monoclinic CrSbS$_4$O$_{12}$ [P2$_1$/c] was studied in ML-r2SCAN+U, where its mean electron mass equals 10.5 m_e. Within ML-r2SCAN meta-GGA, MgZn3O4 [Cm] is found to have a mean electron mass of 0.263 m_e. Rb3GaSe3 [C2/m] was studied in ML-r2SCAN+rVV10, where its mean electron mass equals 0.32 m_e. Ag2NiCO4 [Pc] (carriers: electrons) was studied in ML-HSE06 with spin-orbit coupling where it matters, where its mean electron mass equals 0.54 m_e. Within ML-r2SCAN+rVV10, monoclinic NbNaLiCl$_6$ [P2/c] is found to have a mean electron mass of 7.8 m_e. Within ML-r2SCAN+U, monoclinic InCrMgCaK$_2$Cl$_{12}$ [Cc] is found to have a mean electron mass of 17.8 m_e. Within ML-r2SCAN meta-GGA, monoclinic Cu$_3$Si$_4$AgTe$_4$O$_{24}$ [C2/c] is found to have a mean electron mass of 11.4 m_e. Within ML-r2SCAN+U, trigonal TcNiSbO$_7$ [P-3] is found to have a mean electron mass of 4.5 m_e. Within ML-r2SCAN, without spin-orbit coupling, over all directions, rhombohedral UNa$_4$S$_5$ [R-3] is found to have a mean electron mass of 15.9 m_e. Within ML-r2SCAN+rVV10, C10H12Cl2NaN4O2 [P-1] is found to have a mean electron mass of 7.7 m_e. Within ML-r2SCAN+rVV10, AgF3 [P3221] is found to have a mean electron mass of 1.81 m_e. Within ML-r2SCAN meta-GGA, rhombohedral yttrium indium oxide [R-3] is found to have a mean electron mass of 0.39 m_e. CsLiOsH6 [Cm] was studied in ML-r2SCAN meta-GGA, where its mean electron mass equals 1.35 m_e. trigonal IrSeCl [P3m1] was studied in ML-r2SCAN+rVV10, where its mean electron mass equals 1.02 m_e. PH4BiAsO4F [Cc] was studied in ML-r2SCAN+rVV10, where its mean electron mass equals 1.40 m_e. Within ML-r2SCAN+rVV10, monoclinic C$_{11}$H$_{11}$NO$_3$ [C2/c] is found to have a mean electron mass of 5.8 m_e. monoclinic ytterbium niobate [P2/c] was studied in ML-r2SCAN meta-GGA, where its mean electron mass equals 33 m_e. trigonal Ca$_2$BeP$_2$ [P-3m1] was studied in ML-r2SCAN+rVV10, where its mean electron mass equals 0.47 m_e. monoclinic Sn$_2$Li$_5$BH$_{16}$ [C2/m] was studied in ML-r2SCAN meta-GGA, where its mean electron mass equals 0.67 m_e. Within ML-r2SCAN+rVV10, rhombohedral K$_8$SrCa$_3$Te$_{16}$Au$_8$ [R-3c] is found to have a mean electron mass of 0.68 m_e. tetragonal TiPbSe$_3$ [I-4m2] was studied in ML-r2SCAN, without spin-orbit coupling, over all directions, where its mean electron mass equals 1.13 m_e. La6RuCl10 [P1] was studied in ML-r2SCAN+rVV10, where its mean electron mass equals 7.1 m_e. Within ML-r2SCAN meta-GGA, orthorhombic Y$_2$SeS$_2$ [Immm] is found to have a mean electron mass of 0.50 m_e. LiInSe [Pnma] was studied in ML-r2SCAN+rVV10, where its mean electron mass equals 0.31 m_e. tetragonal Sb$_{16}$Se$_{25}$ [I-42m] was studied in ML-r2SCAN meta-GGA, where its mean electron mass equals 0.45 m_e. Within ML-r2SCAN+U, trigonal SnCoZnF$_6$ [P312] is found to have a mean electron mass of 6.8 m_e. Within ML-r2SCAN+rVV10, IrBr4 [C2/m] is found to have a mean electron mass of 4.1 m_e. Within ML-r2SCAN+rVV10, RuO2(NO2)(NO3) [P-1] is found to have a mean electron mass of 6.7 m_e. orthorhombic Pa$_3$La$_5$Ra$_6$O$_{21}$ [C222] was studied in ML-r2SCAN+rVV10, where its mean electron mass equals 11.0 m_e. Within ML-r2SCAN meta-GGA, Sr3NbCdAs7Pt3O21 [P-1] is found to have a mean electron mass of 3.1 m_e. Within ML-r2SCAN+rVV10, monoclinic Ca$_4$GeBr$_4$ [C2/m] is found to have a mean electron mass of 0.47 m_e. trigonal BeCaSbH [P3m1] was studied in ML-r2SCAN meta-GGA, where its mean electron mass equals 0.46 m_e.